1. SbAuSe3 [Cc]: ML-r2SCAN and r2SCAN+rVV10 electronic part of the polarisability (αel) 25 Å³ per formula unit
2. CuEuF5 [C2/c, no. 15]: ML-hybrid DFT (HSE06) electronic part of the polarisability (αel) 7 Å³ per formula unit
3. AgAuGa2O4 [P-6m2, no. 187]: ML-DFT (r2SCAN) electronic part of the polarisability (αel) 15 Å³ per formula unit
4. Cd3Hg3B14O26F2 [R3c]: ML-hybrid DFT (HSE06) electronic part of the polarisability (αel) 40 Å³ per formula unit
5. Ba2Zn4CdSi3SO12 [P-43n, no. 218]: ML-DFT (r2SCAN) electronic part of the polarisability (αel) 35 Å³ per formula unit
6. Ba3V2S8 [R-3m, no. 166]: ML-hybrid DFT (HSE06) electronic part of the polarisability (αel) 50 Å³ per formula unit
7. FrNaNi2Ru2F12 [P-1, no. 2]: ML-hybrid DFT (HSE06) electronic part of the polarisability (αel) 21 Å³ per formula unit
8. CaZr2SiSb2N8 [P1, no. 1]: ML-hybrid DFT (HSE06) electronic part of the polarisability (αel) 29 Å³ per formula unit
9. VOF3 (vanadium oxytrifluoride) [P212121, no. 19]: ML-DFT (r2SCAN) electronic part of the polarisability (αel) 5.6 Å³ per formula unit
10. La11Sc6SbO27 [Pbcm, no. 57]: ML-DFT (r2SCAN) electronic part of the polarisability (αel) 65 Å³ per formula unit
11. CrFe3Si2O10 [C2/m, no. 12]: ML-hybrid DFT (HSE06) electronic part of the polarisability (αel) 21 Å³ per formula unit
12. K2Sr6Sn3Pb3Se13 [P-1, no. 2]: ML-r2SCAN and r2SCAN+rVV10 electronic part of the polarisability (αel) 85 Å³ per formula unit
13. Cu6Te4SO [P1, no. 1]: ML-r2SCAN and r2SCAN+rVV10 electronic part of the polarisability (αel) 44 Å³ per formula unit
14. K4Be3Tl2S6 [P1, no. 1]: ML-hybrid DFT (HSE06) electronic part of the polarisability (αel) 43 Å³ per formula unit
15. RbZn(CO3)F [P-62m, no. 189]: ML-DFT (r2SCAN) electronic part of the polarisability (αel) 8 Å³ per formula unit
16. Sr4MgSe5 [R-3m, no. 166]: ML-hybrid DFT (HSE06) electronic part of the polarisability (αel) 37 Å³ per formula unit
17. Li2ZnS2 [Ibam]: ML-DFT (r2SCAN) electronic part of the polarisability (αel) 11 Å³ per formula unit
18. BaRa2Ge3O6 [P4322, no. 95]: ML-r2SCAN+U and HSE06 electronic part of the polarisability (αel) 30 Å³ per formula unit
19. BaMnCrF7 [Pm]: ML-r2SCAN+U and HSE06 electronic part of the polarisability (αel) 11 Å³ per formula unit
20. Ba3Ra2Sb6Ir4O20 [C2, no. 5]: ML-hybrid DFT (HSE06) electronic part of the polarisability (αel) 71 Å³ per formula unit
21. LiCaBe2(BO3)2F [Cc, no. 9]: ML-DFT (r2SCAN) electronic part of the polarisability (αel) 10 Å³ per formula unit
22. Ba6Y2B4O15 [C2, no. 5]: ML-hybrid DFT (HSE06) electronic part of the polarisability (αel) 44 Å³ per formula unit
23. KNaIn2O4 [C2/c, no. 15]: ML-r2SCAN+U electronic part of the polarisability (αel) 12 Å³ per formula unit
24. NaNd2RuO6 [P21/c, no. 14]: ML-DFT (r2SCAN) electronic part of the polarisability (αel) 18 Å³ per formula unit